Estimates for ideal, clean interfaces

Within ML-predicted r2SCAN+rVV10, hexagonal MoC(10-10)/stannite Cu2CdSnTe4(001) (remark: this method failed a lab check: work of separation) is found to have a work of separation of 1.26 J/m2.